Estimated by a model fitted to DFT

α-quartz SiO2 (P3221), complex of a Li interstitial and an extra, interstitial Na atom; ML-HSE06; binding energy (positive if they attract) (between neutral defects): 3.48 eV
Hf0.5Zr0.5O2 in hafnia's polar orthorhombic form, with Hf and Zr in alternate (001) planes, B on Zr's site next to N on O's site; ML-estimated HSE06 (remark: shallow levels aren't counted); transition level for +6/+4 relative to the VBM: 1.07 eV
wurtzite ZnO, vacancy left by a missing Zn atom and Sb at a site normally held by Zn on neighbouring sites; surrogate HSE06; binding energy with pair and constituents neutral: 4.57 eV
4H-SiC, complex of fluorine replacing a carbon atom and antimony in place of one carbon atom; estimated HSE06; binding energy evaluated at the valence band's top: -0.71 eV
diamond, mobile interstitial Br [0]; estimated r2SCAN; rate-limiting migration barrier: 4.94 eV
β-Si3N4 (P63/m), Al_Si substitutional defect as a nearest neighbour of the O_N substitutional defect; ML-HSE06 (remark: shallow levels aren't counted); ε(0/-2) above the valence band maximum: 4.79 eV
baddeleyite-type HfO2, Be_Hf-Na_Hf complex; surrogate HSE06; binding energy associated with Be_Hf(0) + Na_Hf(-1) → Be_Hf–Na_Hf(-1): 1.81 eV
corundum (Al2O3), cadmium at an aluminum site beside boron replacing an aluminum atom; ML-predicted HSE06; fixed-charge binding energy for B_Al(-2) + Cd_Al(-1) → B_Al–Cd_Al(-3): -0.18 eV
monoclinic Ga2O3, Na on the Ga sublattice and Mo at a site normally held by Ga on neighbouring sites; estimated HSE06 (remark: shallow levels aren't counted); transition level above valence band (-1/-2): 4.03 eV
CaF2 (Fm-3m), Sc occupying one Ca site and the Ta_Ca substitutional defect side by side; estimated HSE06; energy gain upon Sc_Ca(+1) + Ta_Ca(+2) → Sc_Ca–Ta_Ca(+3): -0.45 eV
Sc2O3 (Ia-3), interstitial Ag atoms with charge +2, bixbyite; estimated HSE06; activation energy for migration: 1.49 eV
silicon, O in place of one Si atom next to Zn replacing a Si atom; estimated HSE06; neutral binding energy: 3.04 eV
monoclinic ZrO2, Cd at a site normally held by Zr paired with Sc on the Zr sublattice at nearest-neighbour distance; estimated HSE06; binding energy of the pair in charge state 0: 0.78 eV
wurtzite GaN (P63mc), K atom at an interstitial site paired with a Mn_i interstitial; surrogate HSE06; energy gain upon K_i(+1) + Mn_i(+3) → K_i–Mn_i(+4): -1.12 eV
anatase (TiO2), missing Ti atom beside Hf at a Ti site; ML-predicted HSE06; association energy for Hf_Ti(0) + v_Ti(-4) → Hf_Ti–v_Ti(-4): 0.08 eV
BN (F-43m), Cr interstitial in the first coordination shell of the Ga_B substitutional defect; surrogate HSE06; binding energy for all-neutral constituents: 1.02 eV